Approximate values from a learned model

| crystal | symmetry | theory | bulk modulus K [GPa] |
|---|---|---|---|
| orthorhombic Au₂Pd₆PtRh₆Ti₅ | Immm, No. 71 | ML-r2SCAN | 215 |